Estimated by a model fitted to DFT

We ran ML-predicted r2SCAN+rVV10 on Pm-3m TmIn3(100) on R-3c FeBO3(10-14) (remark: this method failed a lab check: work of separation) and found that its work of interfacial separation is 1.7 J m-2.
We ran ML-predicted r2SCAN+rVV10 on P4/nmm SrHCl(001) on Pnnm FeP2(101) and found that its work of interfacial separation is 0.4 J m-2.